Estimates for ideal, clean interfaces

[surrogate r²SCAN+rVV10] cubic LaPt2(110) grown on cubic SrTiO3(110) (remark: this method failed a lab check: work of separation): work of separation = 1.63 J m-2
[surrogate r²SCAN+rVV10] rhombohedral ZnTiO3(10-14) grown on orthorhombic Sr3GeO(100): work of separation = 1.39 J m-2
[surrogate r²SCAN+rVV10] cubic ZrB12(100) grown on cubic Ag2O(100) (remark: this method failed a lab check: work of separation): work of separation = 2.87 J m-2
[surrogate r²SCAN+rVV10] orthorhombic GeAsSe(001) grown on tetragonal NiSi3P4(100): work of separation = 0.24 J m-2
[surrogate r²SCAN+rVV10] tetragonal Cr5B3(112) grown on cubic ScPdSb(110) (remark: this method failed a lab check: work of separation): work of separation = 3.02 J m-2
[surrogate r²SCAN+rVV10] tetragonal V3B2(100) grown on cubic V(100): work of separation = 5.82 J m-2
[surrogate r²SCAN+rVV10] Pm-3m ZrRh3(111) on Pm-3m NbIr3(110): work of separation = 4.86 J m-2
[surrogate r²SCAN+rVV10] P6222 TaGe2(10-11) on I4/mmm TiAl3(001): work of separation = 3.13 J m-2
[surrogate r²SCAN+rVV10] Os(0001) on WB(112) (α-MoB structure) (remark: this method has passed no lab check, and failed one on pairs that react): work of separation = 5.29 J m-2
[surrogate r²SCAN+rVV10] Fm-3m Ag(110) on I-42d AgGaS2(103) (remark: this method failed a lab check: work of separation): work of separation = 1.08 J m-2
[surrogate r²SCAN+rVV10] cubic TiN(100) grown on cubic Ni3Si(111): work of separation = 2.22 J m-2
[surrogate r²SCAN+rVV10] tetragonal PtS(101) grown on trigonal CaMg2N2(10-11): work of separation = 1.28 J m-2